| formula | space group | case | theory | remark | result |
|---|---|---|---|---|---|
| 70La2O3–21B2O3–9Li2O glass (mol%) | - | - | ML-r2SCAN | a learned potential made the glass | static dielectric constant 21.7 |
| Zn2Sb4PdO14(001) surface | Cmcm, orthorhombic | - | ML-r2SCAN | - | surface energy σ 1.34 J m⁻² |
| Si11Ge14Se75 glass | - | - | an ML model of a learned potential | - | ρ 3.62 g/cm3 |
| interface of β-Al1.25In0.25Ga0.5O3 with β-Ga1.75Al0.25O3 (substrate: β-Al0.5Ga1.5O3(001)) | - | - | an ML model of a dielectric-dependent hybrid + SOC | this method failed a lab check | conduction band offset Ec(β-Al0.25Ga1.75O3) − Ec(β-Al1.25In0.25Ga0.5O3) -0.45 eV |
| zirconium tungsten carbide Zr2W2C3 | C2/m, monoclinic | - | ML-r2SCAN | - | resistivity ρ at 300 K 28.1 uOhm cm |
| RbNa(NO3)2 | I-42d, tetragonal | - | ML-r2SCAN | - | electron effective mass 3.5 m₀ |
| Y5Mg2ZnNi7Ge10 | P-4m2 | - | ML-r2SCAN | - | formation energy from the elements -0.66 eV/atom |
| 48.6In2O3–28.4Al2O3–16.5ZnO–6.4Ga2O3 glass (mol%) | - | - | ML-r2SCAN+rVV10 | a learned potential made the glass | ρ 5.63 g/cm3 |
| Ca11La4Pr6Y2Sb17 | I4/mmm | - | ML-HSE06 | 4f levels left out | estimated bandgap 0.00 eV |
| chromium platinum silicide Cr2Pt4Si | I4/mmm, tetragonal | - | ML-r2SCAN | - | formation energy from the elements -0.51 eV/atom |
| CdC4N2H14Br4 | P21/c | (100) surface, from the bulk band edges | ML-r2SCAN | - | ionization potential 6.86 eV |
| P-3m1 CaZn2P2(0001) on C2/c PrNbO4(22-1) | - | - | ML-r2SCAN+rVV10 with HSE06 band edges | 4f levels left out | valence band offset Ev(CaZn2P2) − Ev(PrNbO4) 3.61 eV |
| BaNi intermetallic | P6_3/mmc, hexagonal | - | ML-r2SCAN | - | resistivity ρ at 300 K 33.9 uOhm cm |
| Er5Ga3/AlP (001) interface | - | - | ML-r2SCAN with HSE06 band edges | this method failed a lab check; 4f levels left out | n-type Schottky barrier height 0.22 eV |
| BaSrZnCuSb2F2 | P31c, trigonal | - | ML-DD-r2SCANH with spin-orbit coupling | - | estimated bandgap 0.52 eV |
| HfRhAl5 | P4/mmm | - | ML-r2SCAN | - | B0 125 GPa |